{"compound": "Al0.25Ga0.75Sb/Al0.5625Ga0.4375Sb on InAs0.875P0.125(001)", "method": "ML-HSE06 + SOC", "remark": "this method failed a lab check", "electron barrier from the first layer into the second layer [eV]": 0.14}
{"compound": "RhCu", "space_group": "P4/mmm", "method": "ML-r²SCAN", "remark": "without LO-TO splitting", "ω_max(Γ) [cm⁻¹]": 243}
{"compound": "(111)-oriented tetragonal Ac2Y2O surface", "space_group": "P4/mmm", "method": "ML-r²SCAN+rVV10", "surface energy per unit area [J m-2]": 0.99}
{"compound": "Hf2Mg2ZrSc4Pd", "space_group": "Cmmm", "method": "ML-r²SCAN", "bulk elastic modulus [GPa]": 71}
{"compound": "tetragonal LuGdCu2O2Se2", "space_group": "P4mm", "system": "Mg-for-Cu substitution (MgCu), in the growth that favours it most", "method": "ML-r²SCAN with HSE06 band edges", "remark": "further charges may be stable", "defect formation energy E^f for a mid-gap Fermi level [eV]": 2.10}
{"compound": "K3Ag3As2", "space_group": "R-3m", "system": "(10-11) surface, from the bulk band edges", "method": "ML-r²SCAN+rVV10", "E_vac − E_VBM [eV]": 2.94}
{"compound": "monoclinic KH3Se2O8", "space_group": "P21/c", "method": "ML-r²SCAN+U", "remark": "without LO-TO splitting", "ω_max(Γ) [cm⁻¹]": 3094}
{"compound": "Rb2LaNiSbPdO8", "space_group": "P-1", "method": "ML-r²SCAN+U", "elastic shear modulus [GPa]": 36.9}
{"compound": "α-In2Se3 monolayer (octahedral In down) supported on NbS2", "method": "ML-r²SCAN+rVV10 with HSE06 band edges", "remark": "this method failed a lab check", "n-type Schottky barrier height [eV]": 0.71}
{"compound": "(213)-oriented tetragonal Sb2PdAl surface", "space_group": "I4/mmm", "method": "ML-r²SCAN+rVV10", "surface energy per unit area [J m-2]": 0.66}
{"compound": "Fm-3m ScS(100) on Fm-3m GeTe(110)", "method": "ML-r²SCAN+rVV10 with HSE06 band edges", "remark": "this method failed a lab check", "n-type Schottky barrier height [eV]": 0.03}
{"compound": "I in Rh at 750 K", "method": "ML-r²SCAN", "GB segregation free energy [eV]": -1.29}
{"compound": "β-In0.25Ga1.75O3/β-AlGaO3 on β-Al0.25In0.25Ga1.5O3(−201)", "method": "an ML model of a dielectric-dependent hybrid + SOC", "remark": "this method failed a lab check", "electron barrier from the first layer into the second layer [eV]": 0.81}
{"compound": "tetragonal Na3SrSc2TaFe", "space_group": "P4/mmm", "method": "ML-r²SCAN", "intraband plasma frequency [eV]": 2.75}
{"compound": "monoclinic Mn7CuAs6PO25", "space_group": "P21", "method": "ML-PBEsol+U", "electronic contribution to the dielectric constant": 3.77}
{"compound": "orthorhombic Na6Y9Si20Ni35", "space_group": "Cmmm", "method": "ML-r²SCAN", "estimated energy gap [eV]": 0.00}
{"compound": "(10-1)-oriented monoclinic WOS surface", "space_group": "P21/c", "method": "ML-r²SCAN", "surface energy per unit area [J m-2]": 0.95}
{"compound": "In0.25Al0.5625Ga0.1875As/GaAs0.125P0.875 on GaSb(001)", "method": "ML-HSE06 + SOC", "remark": "this method failed a lab check", "electron barrier from the first layer into the second layer [eV]": -0.32}
{"compound": "trigonal LaMg", "space_group": "P-3", "method": "ML-G0W0 with spin-orbit coupling", "estimated energy gap [eV]": 0.87}
{"compound": "orthorhombic CaCr2TeO8", "space_group": "Cmmm", "method": "ML-r²SCAN", "ΔHf [eV atom⁻¹]": -2.05}
{"compound": "Te0.57N0.43 glass", "method": "an ML model of a learned potential", "dens. [g cm⁻³]": 5.03}
{"compound": "Cu3Os on amorphous SiO2", "method": "ML-r²SCAN", "remark": "a learned potential made the glass; this method failed a lab check", "effective work function [eV]": 4.05}
{"compound": "HfTeSiZrOx glass (Hf:Te:Si:Zr = 73:10:9:8)", "method": "ML-r²SCAN", "remark": "a learned potential made the glass", "low-frequency dielectric constant": 17.3}
{"compound": "K4Ru2OBr10", "space_group": "I4/mmm", "system": "(103) surface, from the bulk band edges", "method": "ML-r²SCAN+rVV10", "E_vac − E_VBM [eV]": 5.75}